Machine-learning estimates, not calculations

Calculations on the tetragonal Sn(110)/orthorhombic RuB$_{2}$(110) interface with ML-predicted r²SCAN+rVV10 yield a work of interfacial separation of 1.9 J/m².